Machine-learning estimates, not calculations

P6/mmm HfB2(0001) on Cmcm ZrSi2(010) was studied in ML-r²SCAN+rVV10, where its work of separation (WoS) equals 5.5 J/m².
Pnna SnWO4(010)/F-43m AlP(110) was studied in ML-r²SCAN+rVV10, where its work of separation (WoS) equals 0.6 J/m².
Within ML-r²SCAN+rVV10, Pm-3m HoHg(110)/Pm-3m TlCl(110) (remark: this method failed a lab check: work of separation) is found to have a work of separation (WoS) of 1.4 J/m².
P63/mmc Ta2AlC(0001)/C2/c SrAl4O7(100) was studied in ML-r²SCAN+rVV10 (remark: this method failed a lab check: work of separation), where its work of separation (WoS) equals 1.9 J/m².
P21/m TaSe3(001)/Fm-3m LaSb(100) was studied in ML-r²SCAN+rVV10, where its work of separation (WoS) equals 0.7 J/m².
Within ML-r²SCAN+rVV10, a film of Pt3Sn(111) on MoN-ended MoN(11−20) (δ-MoN type) (remark: this method has passed no lab check, and failed one on pairs that react) is found to have an interfacial cleavage energy of 2.9 J/m².
R-3m Bi(0001)/Fm-3m Pt(100) was studied in ML-r²SCAN+rVV10, where its work of separation (WoS) equals 2.5 J/m².
Pnnm FeSe2(001) on P42/nmc ZrO2(001) was studied in ML-r²SCAN+rVV10, where its work of separation (WoS) equals 0.9 J/m².
Within ML-r²SCAN+rVV10, a film of Hf(0001) on Sc2Si2O7(110) (thortveitite type) (remark: this method failed a lab check: a work of adhesion's change between two substrates) is found to have an interfacial cleavage energy of 1.6 J/m².
I4/m Nb5Se4(110) on P4/mbm Nb3Si2(100) was studied in ML-r²SCAN+rVV10, where its work of separation (WoS) equals 2.8 J/m².
P-3m1 MgBe2N2(10-11) on P-1 Te3SeO8(001) was studied in ML-r²SCAN+rVV10, where its work of separation (WoS) equals 0.7 J/m².
Within ML-r²SCAN+rVV10, Pm-3m SmRh(100)/P63/mmc Zr2InN(0001) is found to have a work of separation (WoS) of 4.4 J/m².
P-3m1 Sc2C(0001) on I41md NbAs(001) was studied in ML-r²SCAN+rVV10, where its work of separation (WoS) equals 3 J/m².
Within ML-r²SCAN+rVV10, P63/mmc Re(10-11)/P6/mmm LaCu2(0001) is found to have a work of separation (WoS) of 3.9 J/m².
Within ML-r²SCAN+rVV10, I-4 Zr3Te(110)/Pm-3m TiIr3(100) is found to have a work of separation (WoS) of 5.8 J/m².
Within ML-r²SCAN+rVV10, P6/mmm NdGa2(0001)/P-3m1 SrMg2As2(0001) (remark: this method failed a lab check: work of separation) is found to have a work of separation (WoS) of 1.7 J/m².
Within ML-r²SCAN+rVV10, P4/mmm MnPt(101)/P63/mmc Tb(10-10) is found to have a work of separation (WoS) of 3.6 J/m².
Within ML-r²SCAN+rVV10, P63/mmc Ho(10-10) on P4/mmm NbIr(101) is found to have a work of separation (WoS) of 3.7 J/m².
Within ML-r²SCAN+rVV10, R-3m KPrO2(10-14)/P3121 Te(10-10) is found to have a work of separation (WoS) of 0.5 J/m².
Within ML-r²SCAN+rVV10, P4/nmm ZrSiSe(001)/Fm-3m Al(100) is found to have a work of separation (WoS) of 0.5 J/m².
P63/mmc Re(10-10) on P63/mmc Ti(10-10) was studied in ML-r²SCAN+rVV10, where its work of separation (WoS) equals 5.3 J/m².
Within ML-r²SCAN+rVV10, P63/mmc Tl(10-11)/Pm-3m YbHg(110) is found to have a work of separation (WoS) of 1.4 J/m².
P63/mmc MoSe2(0001)/I4/mmm K2MgH4(001) was studied in ML-r²SCAN+rVV10, where its work of separation (WoS) equals 0.3 J/m².
Pnma CaZrO3(010)/I-4 ZnGa2Se4(001) was studied in ML-r²SCAN+rVV10, where its work of separation (WoS) equals 1.5 J/m².
Fm-3m TaC(100) on Pm-3m YMg(110) was studied in ML-r²SCAN+rVV10, where its work of separation (WoS) equals 2.6 J/m².
Within ML-r²SCAN+rVV10, Fd-3m Ge(110)/F-43m BeTe(110) is found to have a work of separation (WoS) of 1.6 J/m².
Pnma SrNbO3(010)/Fm-3m NbN(100) was studied in ML-r²SCAN+rVV10, where its work of separation (WoS) equals 1.7 J/m².
Within ML-r²SCAN+rVV10, Fm-3m YB12(111)/Fm-3m Co2FeAl(111) is found to have a work of separation (WoS) of 4.9 J/m².
Cmcm ZrSi2(021)/I4/mcm CoSn2(101) was studied in ML-r²SCAN+rVV10, where its work of separation (WoS) equals 1.7 J/m².
Within ML-r²SCAN+rVV10, Pb(111) on In2O3(01−12) (corundum structure) (remark: this method failed a lab check: a work of adhesion's change between two substrates) is found to have an interfacial cleavage energy of 0.9 J/m².
P63/mmc BN(0001) on R-3m RbLaSe2(0001) was studied in ML-r²SCAN+rVV10, where its work of separation (WoS) equals 0.2 J/m².
Pm-3m TiTc(110) on P-62m Pd2Ge(10-10) was studied in ML-r²SCAN+rVV10, where its work of separation (WoS) equals 4 J/m².